Machine-learning estimates, not calculations

ML-estimated HSE06 run on 4H-silicon carbide (space group P63mc, no. 186), Sc-Sc pair (Sc_C–Sc_Si) finished: association energy for (Sc_C-Sc_Si)^3+ formed from Sc_C^2+ + Sc_Si^0 + h⁺ (> 0 is attractive) = 1.9 eV
surrogate HSE06 run on hafnium silicate (HfSiO4) (space group I41/amd, no. 141), As-Lu pair (As_Hf–Lu_Hf) finished: association energy for neutral defects (> 0 is attractive) = 4 eV
estimated HSE06 run on sapphire (alumina), Sn-Sn pair (Sn_Al–Sn_Al) finished: association energy for (Sn_Al-Sn_Al)^2- formed from Sn_Al^- + Sn_Al^- (> 0 is attractive) = 0.12 eV
surrogate HSE06 run on cuprite cuprous oxide, Sn-Co pair (Sn_Cu–Co_i) finished: association energy for (Sn_Cu-Co_i)^0 formed from Sn_Cu^0 + Co_i^0 (> 0 is attractive) = 0.76 eV
estimated HSE06 run on HZO (HfZrO4) (space group Pc, no. 7), Mn-Si pair (Mn_Hf–Si_Zr), alloy in an ordered configuration finished: association energy for (Mn_Hf-Si_Zr)^- formed from Mn_Hf^- + Si_Zr^0 (> 0 is attractive) = 0.31 eV
ML-estimated HSE06 run on m-zirconia, Sb-Si pair (Sb_Zr–Si_Zr) finished: association energy for (Sb_Zr-Si_Zr)^+ formed from Sb_Zr^+ + Si_Zr^0 (> 0 is attractive) = 0.39 eV
ML-estimated HSE06 run on germanium (Ge), Fe-F pair (Fe_Ge–F_i) finished: association energy for (Fe_Ge-F_i)^- formed from Fe_Ge^0 + F_i^- (> 0 is attractive) = 0.32 eV
surrogate HSE06 run on baddeleyite-type hafnium oxide, Si-W pair (Si_O–W_Hf) finished: association energy for Fermi level at the host's own trapped hole's level (> 0 is attractive) = -1.98 eV
surrogate HSE06 run on zinc selenide (ZnSe), S-Zr pair (S_Se–Zr_Zn) finished: association energy for (S_Se-Zr_Zn)^2+ formed from S_Se^0 + Zr_Zn^2+ (> 0 is attractive) = 0.08 eV
ML-HSE06 run on α-quartz silica, F-Na pair (F_i–Na_i) finished: association energy for (F_i-Na_i)^2- formed from F_i^- + Na_i^- (> 0 is attractive) = -0.08 eV
surrogate HSE06 run on gallium nitride (GaN), Sc-C pair (Sc_Ga–C_i) finished: association energy for (Sc_Ga-C_i)^2+ formed from Sc_Ga^0 + C_i^2+ (> 0 is attractive) = 0.34 eV
estimated HSE06 run on zinc oxide (ZnO), I-Li pair (I_O–Li_Zn) finished: association energy for (I_O-Li_Zn)^0 formed from I_O^+ + Li_Zn^- (> 0 is attractive) = 1.11 eV
ML-estimated HSE06 run on cubic indium oxide, Ti-Fe pair (Ti_In–Fe_i) finished: association energy for (Ti_In-Fe_i)^4+ formed from Ti_In^+ + Fe_i^3+ (> 0 is attractive) = -0.86 eV
surrogate HSE06 run on aluminum nitride (AlN), Sn-Be pair (Sn_Al–Be_i) finished: association energy for (Sn_Al-Be_i)^- formed from Sn_Al^- + Be_i^0 (> 0 is attractive) = 0.98 eV
surrogate HSE06 run on cubic boron arsenide, C-Na pair (C_As–Na_B) finished: association energy for (C_As-Na_B)^0 formed from C_As^- + Na_B^0 + h⁺ (> 0 is attractive) = 1.48 eV
estimated HSE06 run on β-Si3N4 (space group P63/m), B on Si's site next to a vacancy of Si finished: association energy for (B_Si-V_Si)^2- formed from B_Si^- + V_Si^- (> 0 is attractive) = 0.19 eV
ML-estimated HSE06 run on boron nitride (BN) (space group F-43m, no. 216), K-W pair (K_B–W_B) finished: association energy for (K_B-W_B)^+ formed from K_B^- + W_B^2+ (> 0 is attractive) = 3.21 eV
ML-HSE06 run on silicon (Si), Au-Sn pair (Au_Si–Sn_Si) finished: association energy for Fermi level in the middle of the gap (> 0 is attractive) = 0.22 eV
estimated HSE06 run on rutile titanium dioxide, Mg-Sb pair (Mg_Ti–Sb_Ti) finished: association energy for (Mg_Ti-Sb_Ti)^- formed from Mg_Ti^2- + Sb_Ti^+ (> 0 is attractive) = 0.13 eV
ML-HSE06 run on zinc-blende InP (space group F-43m), Ca on In's site next to La on In's site finished: association energy for (Ca_In-La_In)^- formed from Ca_In^- + La_In^0 (> 0 is attractive) = -0.04 eV
ML-predicted HSE06 run on CuAu-I ordered GaInAs2, Na-Sr pair (Na_In–Sr_In), alloy in an ordered configuration finished: association energy for (Na_In-Sr_In)^2- formed from Na_In^- + Sr_In^- (> 0 is attractive) = -0.12 eV
ML-HSE06 run on rutile tin dioxide, Ti-W pair (Ti_Sn–W_Sn) finished: association energy for Fermi level at the conduction band minimum (> 0 is attractive) = 0.12 eV
surrogate HSE06 run on IGZO (InGaZnO4) (space group P2/m, no. 10), Mg-Mn pair (Mg_Zn–Mn_In), alloy in an ordered configuration finished: association energy for (Mg_Zn-Mn_In)^0 formed from Mg_Zn^0 + Mn_In^0 (> 0 is attractive) = 0.02 eV
ML-HSE06 run on rhombohedral perovskite lanthanum aluminate, Ga-Ga pair (Ga_Al–Ga_Al) finished: association energy for Fermi level at the valence band maximum (> 0 is attractive) = 0.21 eV